Machine-learning estimates, not calculations

## RuAl (110)/BaWO4 (112) junction
surrogate r2SCAN+rVV10 results
remark: this method failed a lab check: work of separation
work of interfacial separation: 0.86 J/m^2

## HgIn (01-12)/NbGa3 (001) junction
surrogate r2SCAN+rVV10 results
work of interfacial separation: 1.85 J/m^2

## TaSi2 (10-10)/NaCl (110) junction
surrogate r2SCAN+rVV10 results
remark: this method failed a lab check: work of separation
work of interfacial separation: 0.85 J/m^2

## LiH (100)/Si (111) junction
surrogate r2SCAN+rVV10 results
work of interfacial separation: 1.02 J/m^2

## I41md NbAs(001) on I4/mcm V5Si3(100)
surrogate r2SCAN+rVV10 results
work of interfacial separation: 5.95 J/m^2

## cubic C (110)/LiZnN (110) junction
surrogate r2SCAN+rVV10 results
work of interfacial separation: 3.21 J/m^2

## RbSmO2 (0001)/Cu2ZnSiS4 (010) junction
surrogate r2SCAN+rVV10 results
work of interfacial separation: 0.28 J/m^2

## V8N (110)/orthorhombic perovskite BaTiO3 (010) junction
surrogate r2SCAN+rVV10 results
remark: this method failed a lab check: work of separation
work of interfacial separation: 2.44 J/m^2

## SrMg (100)/Ba2PCl (10-14) junction
surrogate r2SCAN+rVV10 results
remark: this method failed a lab check: work of separation
work of interfacial separation: 0.74 J/m^2

## Ti (10-10)/MoP (10-11) junction
surrogate r2SCAN+rVV10 results
work of interfacial separation: 4.77 J/m^2

## Fm-3m YSb(100) on P21/m V2O5(001)
surrogate r2SCAN+rVV10 results
remark: this method failed a lab check: work of separation
work of interfacial separation: 1.12 J/m^2

## FeAl3Si2 (001)/NiMnSb (100) junction
surrogate r2SCAN+rVV10 results
work of interfacial separation: 3.65 J/m^2

## Y (0001) bonded to MoSi2 (110)
surrogate r2SCAN+rVV10 results
remark: this method has passed no lab check, and failed one on pairs that react
work of separation (WoS): 3.08 J/m^2

## ScF3 (110)/NaBr (100) junction
surrogate r2SCAN+rVV10 results
work of interfacial separation: 0.4 J/m^2

## Pm-3m TiRe(100) on P4132 Nb3Al2C(100)
surrogate r2SCAN+rVV10 results
work of interfacial separation: 6 J/m^2

## Mg2Ge (110)/RbCl (110) junction
surrogate r2SCAN+rVV10 results
work of interfacial separation: 0.57 J/m^2